formula, symmetry, theory, absolute spin polarisation at the Fermi level [%]
Ti5Os2O2, I4/mmm, ML-r²SCAN, 1.8
Ni₂SnTe₃, "P2₁/m, monoclinic", ML-r²SCAN, 2.3